Learned estimates of DFT results for real and hypothetical materials (not calculations)

formula	symmetry	case	method	specific surface energy [J/m^2]
Pd5Se3	#2	(101) face	ML-r2SCAN	0.56
KAgSe	#63	(001) face	ML-r2SCAN+rVV10	0.34
Zn2SeO5	#63	(001) face	ML-r2SCAN	0.56
Hf3Rh3CuTiSn2	#44	(130) face	ML-r2SCAN	1.90
ReGa2Ge	P42/mnm	(110) surface	ML-r2SCAN	1.41
La7ScTa8S8N16	#1	(110) face	ML-r2SCAN	1.17
Th3O	R-3m	(0001) surface	ML-r2SCAN	1.00
InAlSeS2	#36	(010) face	ML-r2SCAN	0.06
tungsten bronze K2LaNb5O15	-	(100) face	ML-r2SCAN	0.94
SrTc2	#194	(10-12) face	ML-r2SCAN+rVV10	1.19
FeV	#123	(101) face	ML-r2SCAN	2.53
PtHf2S5	#164	(0001) face	ML-r2SCAN+rVV10	0.15
Mg2Zr3N5	#71	(105) face	ML-r2SCAN	1.42
Ga2Ge2O7	#2	(-112) face	ML-r2SCAN+rVV10	1.24
Zr12N7	Pmmn	(001) surface	ML-r2SCAN	2.07
Cs2ZrCdO4	#82	(100) face	ML-r2SCAN	0.59
SrBiSe2F	#31	(010) face	ML-r2SCAN+rVV10	0.42
La2CuAu3	P6/mmm	(10-11) surface	ML-r2SCAN	0.93
YMnO2	#12	(001) face	ML-r2SCAN+U	0.98
In4Al5BiSb6As2	Fmm2	(100) surface	ML-r2SCAN	0.54
Sr3Ga7	#166	(01-12) face	ML-r2SCAN	0.70
Co12Rh3Pt	#44	(130) face	ML-r2SCAN	2.30
ScNiZn3	#221	(110) face	ML-PBEsol	1.58
FrGdZnSe3	Cmcm	(061) surface	ML-r2SCAN+rVV10	0.46